Estimated by a model fitted to DFT

β-Si3N4 (P63/m), single C atom replacing N with a single C atom replacing Si as its nearest neighbour
functional: ML-HSE06
charge-conserving binding energy for C_N(+1) + C_Si(0) → C_N–C_Si(+1): 2.2 eV

C (Fd-3m), O_C-C_i pair
functional: ML-estimated HSE06
remark: shallow levels aren't counted
+2/+1 level relative to the VBM: 0.31 eV

bixbyite Sc2O3, 1NN complex of N on the O sublattice with the Be_i defect
functional: ML-HSE06
binding energy associated with N_O(-1) + Be_i(+2) → N_O–Be_i(+1): 1.54 eV

diamond cubic Si (Fd-3m), C_Si-Si_i pair
functional: estimated HSE06
remark: shallow levels aren't counted
ε(0/-1) above the valence band maximum: 1.02 eV

monoclinic HfO2, W in interstitial configuration in charge state +3
functional: ML-predicted r2SCAN
activation energy for migration: 2.81 eV

beta-Ga2O3 (C2/m), Te on O's site next to interstitial C
functional: estimated HSE06
remark: shallow levels aren't counted
ε(+1/0) above the valence band maximum: 3.21 eV

quartz (SiO2) (P3221), complex of one Fe atom in place of a host Si atom and N on the O sublattice at nearest-neighbour separation
functional: ML-estimated HSE06
binding energy for Fe_Si(-1) + N_O(0) → Fe_Si–N_O(-1): 0.33 eV

hexagonal La2O3, N in place of one O atom next to Ta at a La site
functional: surrogate HSE06
complex binding energy for total charge 0: 0.71 eV

rutile SnO2, nearest-neighbor pair of a Sr atom occupying a Sn site and Sb at a Sn site
functional: estimated HSE06
remark: shallow levels aren't counted
ε(+2/+1) measured down from the conduction band edge: 2.81 eV

rutile TiO2, Ta occupying one Ti site directly beside C substituting for O
functional: ML-estimated HSE06
equilibrium binding energy at mid-gap: -0.15 eV

Hf0.5Zr0.5O2 in hafnia's polar orthorhombic form, with Hf and Zr in alternate (001) planes, Mg at a site normally held by Zr adjacent to Ca substituting for Hf
functional: ML-predicted HSE06
binding energy (positive if they attract) (Ca_Hf(-2) + Mg_Zr(-2) → Ca_Hf–Mg_Zr(-4)): -0.54 eV

SiC, Re_Si bound to a nearest-neighbour Si vacancy with charge +3, 4H
functional: ML-estimated r2SCAN
energy barrier for diffusion (excluding formation): 5.05 eV